{"formula": "largely disordered LuPt on amorphous HfO₂, with 4.5 O/nm² at the interface", "xc": "ML-r2SCAN", "remark": "a learned potential made the glass; this method failed a lab check", "EWF [eV]": 3.71}
{"formula": "Au₃Ti on amorphous SiO₂", "xc": "ML-r2SCAN", "remark": "a learned potential made the glass; this method failed a lab check", "EWF [eV]": 4.33}
{"formula": "AuTc on amorphous Al₂O₃", "xc": "ML-r2SCAN", "remark": "a learned potential made the glass; this method failed a lab check", "EWF [eV]": 4.70}
{"formula": "Ni₃Be on amorphous Al₂O₃, with 4.5 O/nm² at the interface", "xc": "ML-r2SCAN", "remark": "a learned potential made the glass; this method failed a lab check", "EWF [eV]": 5.25}
{"formula": "Hf₃Ca on amorphous ZrO₂", "xc": "ML-r2SCAN", "remark": "a learned potential made the glass; this method failed a lab check", "EWF [eV]": 3.56}
{"formula": "WZr on amorphous ZrO2", "xc": "ML-r2SCAN", "remark": "a learned potential made the glass; this method failed a lab check", "EWF [eV]": 3.73}
{"formula": "crystalline Rh₃Ti on amorphous HfO₂, with 2 O/nm² at the interface", "xc": "ML-r2SCAN", "remark": "a learned potential made the glass; this method failed a lab check", "EWF [eV]": 4.61}
{"formula": "largely disordered Sc₃Ni on amorphous SiO₂", "xc": "ML-r2SCAN", "remark": "a learned potential made the glass; this method failed a lab check", "EWF [eV]": 3.25}
{"formula": "Os3Ru on amorphous HfO2", "xc": "ML-r2SCAN", "remark": "a learned potential made the glass; this method failed a lab check", "EWF [eV]": 4.38}
{"formula": "CaZr on amorphous HfO₂", "xc": "ML-r2SCAN", "remark": "a learned potential made the glass; this method failed a lab check", "EWF [eV]": 3.26}
{"formula": "NiAg₃ on amorphous ZrO₂, with 4.5 O/nm² at the interface", "xc": "ML-r2SCAN", "remark": "a learned potential made the glass; this method failed a lab check", "EWF [eV]": 5.26}
{"formula": "PdZr on amorphous Al₂O₃, with 7 O/nm² at the interface", "xc": "ML-r2SCAN", "remark": "a learned potential made the glass; this method failed a lab check", "EWF [eV]": 4.13}
{"formula": "PdTa on amorphous ZrO₂, with 4.5 O/nm² at the interface", "xc": "ML-r2SCAN", "remark": "a learned potential made the glass; this method failed a lab check", "EWF [eV]": 4.20}
{"formula": "Fe₃Pd on amorphous HfO₂", "xc": "ML-r2SCAN", "remark": "a learned potential made the glass; this method failed a lab check", "EWF [eV]": 4.32}
{"formula": "Al3Ca on amorphous ZrO2 with 2 O/nm² between them", "xc": "ML-r2SCAN", "remark": "a learned potential made the glass; this method failed a lab check", "EWF [eV]": 3.58}
{"formula": "InZr on amorphous HfO₂", "xc": "ML-r2SCAN", "remark": "a learned potential made the glass; this method failed a lab check", "EWF [eV]": 3.65}
{"formula": "crystalline Nb₃TaC₄ on amorphous HfO₂", "xc": "ML-r2SCAN", "remark": "a learned potential made the glass; this method failed a lab check", "EWF [eV]": 4.05}
{"formula": "crystalline NbTa on amorphous HfO₂", "xc": "ML-r2SCAN", "remark": "a learned potential made the glass; this method failed a lab check", "EWF [eV]": 3.76}
{"formula": "crystalline Ti₃YC₄ on amorphous Al₂O₃", "xc": "ML-r2SCAN", "remark": "a learned potential made the glass; this method failed a lab check", "EWF [eV]": 3.55}
{"formula": "AgSn on amorphous ZrO₂", "xc": "ML-r2SCAN", "remark": "a learned potential made the glass; this method failed a lab check", "EWF [eV]": 4.21}
{"formula": "largely disordered Zr3Al on amorphous Al2O3 with 2 O/nm² between them", "xc": "ML-r2SCAN", "remark": "a learned potential made the glass; this method failed a lab check", "EWF [eV]": 3.62}
{"formula": "AlMo on amorphous HfSiO₄", "xc": "ML-r2SCAN", "remark": "a learned potential made the glass; this method failed a lab check", "EWF [eV]": 3.98}
{"formula": "largely disordered CaTi on amorphous HfO2 with 2 O/nm² between them", "xc": "ML-r2SCAN", "remark": "a learned potential made the glass; this method failed a lab check", "EWF [eV]": 3.36}
{"formula": "LaIn on amorphous ZrO₂, with 4.5 O/nm² at the interface", "xc": "ML-r2SCAN", "remark": "a learned potential made the glass; this method failed a lab check", "EWF [eV]": 3.55}
{"formula": "crystalline NbCaN₂ on amorphous ZrO₂, with 4.5 O/nm² at the interface", "xc": "ML-r2SCAN", "remark": "a learned potential made the glass; this method failed a lab check", "EWF [eV]": 4.00}
{"formula": "largely disordered RhTi on amorphous Al₂O₃", "xc": "ML-r2SCAN", "remark": "a learned potential made the glass; this method failed a lab check", "EWF [eV]": 3.98}
{"formula": "TaW on amorphous ZrO₂, with 4.5 O/nm² at the interface", "xc": "ML-r2SCAN", "remark": "a learned potential made the glass; this method failed a lab check", "EWF [eV]": 4.03}
{"formula": "BaY on amorphous SiO₂", "xc": "ML-r2SCAN", "remark": "a learned potential made the glass; this method failed a lab check", "EWF [eV]": 2.81}
{"formula": "Ru₃Mo on amorphous ZrO₂", "xc": "ML-r2SCAN", "remark": "a learned potential made the glass; this method failed a lab check", "EWF [eV]": 4.36}
{"formula": "crystalline Rh₃Pt on amorphous Al₂O₃", "xc": "ML-r2SCAN", "remark": "a learned potential made the glass; this method failed a lab check", "EWF [eV]": 5.28}
{"formula": "largely disordered Y3Mo on amorphous HfO2 with 2 O/nm² between them", "xc": "ML-r2SCAN", "remark": "a learned potential made the glass; this method failed a lab check", "EWF [eV]": 3.36}
{"formula": "Pt3Ca on amorphous Al2O3 with 2 O/nm² between them", "xc": "ML-r2SCAN", "remark": "a learned potential made the glass; this method failed a lab check", "EWF [eV]": 4.43}